{"formula": "hexagonal NbN(10-10)/tetragonal NaMgAs(001) stack", "xc": "ML-r2SCAN+rVV10", "remark": "this method failed a lab check", "work of separation [J m-2]": 0.64}
{"formula": "cubic Rb2Se(111)/tetragonal AlInAs2(001) [zincblende (100)] stack", "xc": "ML-r2SCAN+rVV10", "remark": "this method failed a lab check", "work of separation [J m-2]": 0.54}
{"formula": "I41/amd Sn(110) on Pnnm RuAs2(010)", "xc": "ML-r2SCAN+rVV10", "remark": "this method failed a lab check", "work of separation [J m-2]": 1.43}
{"formula": "Pnma Na2S5(110) on Pnna BiTaO4(110)", "xc": "ML-r2SCAN+rVV10", "remark": "this method failed a lab check", "work of separation [J m-2]": 0.53}
{"formula": "P63/mmc Os(10-10) on Im-3m Cr(100)", "xc": "ML-r2SCAN+rVV10", "remark": "this method failed a lab check", "work of separation [J m-2]": 4.92}
{"formula": "cubic YNiBi(110)/cubic ZnTe(110) stack", "xc": "ML-r2SCAN+rVV10", "remark": "this method failed a lab check", "work of separation [J m-2]": 1.50}
{"formula": "Fm-3m Li2S(110) on R-3m Pt3Te4(0001)", "xc": "ML-r2SCAN+rVV10", "remark": "this method failed a lab check", "work of separation [J m-2]": 0.37}
{"formula": "orthorhombic AlGaN2(010) [wurtzite (10-10)]/orthorhombic Y3TaO7(010) stack, coincidence cell 2", "xc": "ML-r2SCAN+rVV10", "remark": "this method failed a lab check", "work of separation [J m-2]": 1.44}